Estimates only: a machine-learned model predicted what each named method would give, and no value below is a calculation or measurement. Some random noise has been added.

If ML-predicted HSE is used for Sc on Cu's site next to interstitial Cu in Cu2O (Pn-3m), the resulting complex binding energy (positive means attraction) for neutral defects is 0.9 eV.
The short answer is that the ML-predicted HSE association energy (neutral pair from neutral constituents, energy cost of separating the pair) for a pair made of Nb incorporated on the Si sublattice and Y incorporated on the Si sublattice in 4H-silicon carbide (#186) is 2.51 eV.
At the ML-predicted HSE level, the pair binding energy for neutral pair from neutral constituents (positive if bound) for the Cl(i)-Sc(Y) associate in cubic Y2O3 is about 1.2 eV.
In the ML-predicted HSE description of the Ti-Zn pair (Ti_i–Zn_i) in 3C-SiC, the binding energy (neutral pair from neutral constituents, energy released on pairing) is 1.1 eV.
The ML-predicted HSE value of the binding energy (neutral pair from neutral constituents, positive means attraction) for a Pt-on-Ga substitution neighboring interstitial C in monoclinic Ga2O3 is 0.8 eV.
Note on N on O's site next to interstitial Hf in bixbyite In2O3 (Ia-3): E_bind (neutral defects, energy cost of separating the pair) with ML-predicted HSE is about 3.20 eV.
The ML-predicted HSE number for the pair binding energy (neutral defects, energy cost of separating the pair) of Y on Ce's site next to interstitial Pd in ceria (CeO2) (Fm-3m) is 1.6 eV.
The table lists the ML-predicted HSE complex binding energy (sum of the two neutral formation energies minus that of the neutral pair) for the Co adatom directly beside a single Br atom replacing Se in monolayer WSe2 as 2.5 eV.
We report the ML-predicted HSE E_bind for neutral defects (energy released on pairing) for O on Sb's site next to interstitial vanadium in zinc-blende GaSb (F-43m) as about 2.83 eV.
The short answer is that the ML-predicted HSE binding energy E_b (isolated defects minus complex) for neutral defects for a Bi–B defect pair (Bi_{Ga}–Bᵢ) in 3C-gallium phosphide is 1.5 eV.
This section concerns a single Cl adatom paired with substitutional Au on the Mo site at nearest-neighbour distance in monolayer MoSe2 (remark: all defects neutral), whose defect-defect binding energy in ML-predicted HSE is 1.3 eV.
